Compound; Symmetry; Theory; Remark; Result
Sr5CaH21Ru3Rh; R-3; ML-r2SCAN meta-GGA; without LO-TO splitting; top zone-centre optical mode 2078 cm^-1
CaZrO3(001)/MnF2(100) interface; -; ML-r²SCAN+rVV10; this method failed a lab check; work of separation W_sep 1.61 J/m^2
(01-18) MoTi3C4 surface; R-3m; ML-BEEF-vdW, on RPBE's structures; -; BEEF-vdW adsorption energy of OH -0.16 eV
Al0.875Ga0.125As0.9375P0.0625/AlAs on ZnS0.5Se0.5(110); -; ML-HSE06 with spin–orbit coupling; this method failed a lab check; conduction-band edge of AlAs above that of Al0.875Ga0.125As0.9375P0.0625 -0.09 eV